Estimates, from a fitted model

# ML-estimated coefficient of linear thermal expansion [10⁻⁶/K]
Ga4Ba8Sb3H3O20, 12.6
KCr(TeO4)2, 12.9
Fe0.9Co0.1, 11.6
Ta3Nb, 6.9
Pt0.76Rh0.24, 9.1
RbPr(WO4)2, 10.7
LiClO3, 44.1
TaS (Fm-3m), 9.1
Mn4K9F17, 22.1
Mg2AsS4SK, 18.2
Be3Fe2Si6O18, 2.3
Ti0.15V2.85Si (No. 223), 8.3
Sn3Fe2Ca3Te12, 15.6
PrSi3N5 (No. 19), 5.3
Ba0.9Zn0.1LiF2.8O0.1, 26.6
Y4ClI3O4, 18.0